Surrogate-model predictions (not calculations).

At the ML-r2SCAN with HSE06 band edges level, Vac_O in V2Be2O7 [P2_1/c, No. 14] (remark: further charges may be stable) shows a (+/0) thermodynamic transition level above the valence band edge of 3.70 eV.
At the ML-r2SCAN+rVV10 level, the Fm-3m Ir(100)/Pm-3m NbIr3(100) interface (remark: this method failed a lab check) shows a work of separation W_sep of 6.96 J/m².
At the ML-r2SCAN+rVV10 level, amorphous aluminum boron oxynitride (B/(Al+B) = 0.04, N/(N+O) = 0.14) (remark: a learned potential made the glass) shows an E of 170 GPa.
At the ML-r2SCAN level, Ag2CuTiTe2O5 [R-3, No. 148] shows a modulus of rigidity of 23.2 GPa.